# Surrogate-model predictions for known or invented materials (not simulated directly)

| compound | method | remark | result |
|---|---|---|---|
| Ba0.5Pb0.5ZrO3–SrZrO3 heterointerface, (001) orientation, at the in-plane lattice constant of Ba0.5Pb0.5Hf0.75Ge0.25O3 | an ML model of a dielectric-dependent hybrid+SOC | this method failed a lab check | conduction band offset of SrZrO3 with respect to Ba0.5Pb0.5ZrO3 0.73 eV |
| NaTa0.5Sb0.5O3–KNbO3 heterointerface, (001) orientation, at the in-plane lattice constant of K0.5Ag0.5NbO3 | an ML model of a dielectric-dependent hybrid+SOC | this method failed a lab check | conduction band offset of KNbO3 with respect to NaTa0.5Sb0.5O3 -1.56 eV |
| SrZrO3/PbSn0.5Ti0.5O3 on KTaO3(001) | an ML model of a dielectric-dependent hybrid+SOC | this method failed a lab check | conduction band offset of PbSn0.5Ti0.5O3 with respect to SrZrO3 -1.46 eV |
| BiAlO3/AgNbO3 on SrTiO3(001) | an ML model of a dielectric-dependent hybrid+SOC | this method failed a lab check | conduction band offset of AgNbO3 with respect to BiAlO3 -0.26 eV |